Values estimated by a neural network for real and hypothetical materials (not calculations)

ML-HSE gives Nb₂Ga₁₂GeHO₂₃ (Pnma) an electron effective mass m* of 1.0 m0.